| crystal | symmetry | theory | ΔH_f [eV atom⁻¹] |
|---|---|---|---|
| tetragonal At1 Ba1 Na1 O2 | P4mm | ML-r2SCAN | -1.9 |